Estimates, from a fitted model

ML-estimated bandgap [eV]:
CaMg1.34Zn0.66N2, 2.8
vanadium zinc calcium oxide (V2Zn2.97Ca0.03O8), 3.0
KCs2TbI6, 3.7
MgNi3P2O9, 4.5
indium gallium antimonide (In0.3Ga0.7Sb), 0.49
ErKTe2O6, 3.7
Cd12Ti17B8O58 (#81), 3.5
praseodymium aluminum dysprosium hydride (PrAl0.96Dy0.04H6), 3.0